Surrogate-model predictions

Task: estimate the ML-estimated r²SCAN+rVV10 result for a film of fcc Ac(100) on tetragonal WSi2(101).
Answer: work of separation 2.53 J/m²